Surrogate-model predictions

At the estimated r²SCAN+rVV10 level, Pnma Pd3B(001) on P21/m Bi2In4S9(001) (remark: this method failed a lab check: work of separation) shows an ideal work of separation (W_sep) of 1.38 J/m².
At the estimated r²SCAN+rVV10 level, Pm-3m TmAu(111) on P-3m1 MgBr2(0001) (remark: this method failed a lab check: work of separation) shows an ideal work of separation (W_sep) of 0.61 J/m².
According to estimated r²SCAN+rVV10, I4/mcm W5Si3(110) on Im-3m Li(110) has an ideal work of separation (W_sep) of 2.38 J/m².
According to estimated r²SCAN+rVV10, a film of MgMoN2(0001) [P63/mmc] on CsS(011) [Immm] has an ideal work of separation (W_sep) of 1.07 J/m².
At the estimated r²SCAN+rVV10 level, a film of LuMg(100) [Pm-3m] on Ca(111) [Fm-3m] shows an ideal work of separation (W_sep) of 1.61 J/m².
According to estimated r²SCAN+rVV10, a film of Y2C(0001) [R-3m] on BaAg2(112) [Imma] has an ideal work of separation (W_sep) of 1.61 J/m².
According to estimated r²SCAN+rVV10, a film of Cu(110) [Fm-3m] on ZrIr3(100) [Pm-3m] has an ideal work of separation (W_sep) of 4.05 J/m².
According to estimated r²SCAN+rVV10, a film of Mo2C(010) [Pbcn] on HfW2(111) [Fd-3m] has an ideal work of separation (W_sep) of 5.52 J/m².
According to estimated r²SCAN+rVV10, a film of ZrTe(10-10) [P-6m2] on BaNb7O9(001) [P4/mmm] has an ideal work of separation (W_sep) of 0.84 J/m².
According to estimated r²SCAN+rVV10, a film of TiH2(112) [I4/mmm] on MgTa2O6(100) [P42/mnm] (remark: this method failed a lab check: work of separation) has an ideal work of separation (W_sep) of 1.65 J/m².
According to estimated r²SCAN+rVV10, a film of Ag(100) [Fm-3m] on Co2FeAl(110) [Fm-3m] has an ideal work of separation (W_sep) of 2.76 J/m².
At the estimated r²SCAN+rVV10 level, a film of Mo3Ga(100) [Pm-3n] on CoPt(001) [P4/mmm] shows an ideal work of separation (W_sep) of 4.52 J/m².
According to estimated r²SCAN+rVV10, Fd-3m ZrW2(100) on Fm-3m InTe(111) has an ideal work of separation (W_sep) of 3.07 J/m².
At the estimated r²SCAN+rVV10 level, a film of SnO2(100) [P42/mnm] on KBr(110) [Fm-3m] shows an ideal work of separation (W_sep) of 0.72 J/m².
According to estimated r²SCAN+rVV10, a film of Li(110) on TaN(001) (rock salt structure) (remark: this method has passed no lab check, and failed one on pairs that react) has a separation work of 1.73 J/m².
At the estimated r²SCAN+rVV10 level, a film of Ta4AlC3(0001) [P63/mmc] on SrMg2As2(0001) [P-3m1] (remark: this method failed a lab check: work of separation) shows an ideal work of separation (W_sep) of 1.79 J/m².
According to estimated r²SCAN+rVV10, a film of ThIr5(0001) [P6/mmm] on ZrGe2(010) [Cmcm] has an ideal work of separation (W_sep) of 4.61 J/m².
According to estimated r²SCAN+rVV10, a film of Y3Ge4(001) [Cmcm] on Nb(110) [Im-3m] has an ideal work of separation (W_sep) of 3.03 J/m².
At the estimated r²SCAN+rVV10 level, a film of CdP2(010) [Pna21] on KAlF4(001) [P4/mbm] shows an ideal work of separation (W_sep) of 0.48 J/m².
At the estimated r²SCAN+rVV10 level, a film of MoGe2(001) [Pnma] on Sc2Si2O7(010) [C2/m] (remark: this method failed a lab check: work of separation) shows an ideal work of separation (W_sep) of 1.32 J/m².
At the estimated r²SCAN+rVV10 level, C2/m Ni3Sn4(001) on P42/mnm RuO2(110) shows an ideal work of separation (W_sep) of 1.91 J/m².
At the estimated r²SCAN+rVV10 level, a film of Co2AlSi2(0001) [P-3m1] on ZrSiO4(100) [I41/amd] (remark: this method failed a lab check: work of separation) shows an ideal work of separation (W_sep) of 0.8 J/m².
According to estimated r²SCAN+rVV10, a film of LaPt2(111) [Fd-3m] on HfW2(111) [Fd-3m] has an ideal work of separation (W_sep) of 4.77 J/m².
At the estimated r²SCAN+rVV10 level, Fm-3m CaF2(111) on C2/c LuNbO4(22-1) shows an ideal work of separation (W_sep) of 1.05 J/m².